Machine-learning estimates, not calculations

[estimated r2SCAN+rVV10] ThRh3(110)/CuCrO2(11-20) interface (remark: this method failed a lab check: work of separation): work of separation = 2.5 J/m²
[estimated r2SCAN+rVV10] Fm-3m HoTe(100) on Im-3m Mo(110): work of separation = 2.3 J/m²